compound & space group & theory & remark & highest phonon wavenumber at q = 0 (without LO–TO splitting) [cm-1] \\
\hline
monoclinic NaLi$_{2}$BO$_{3}$ & P2$_{1}$/c & ML-r²SCAN & without LO-TO splitting & 1344 \\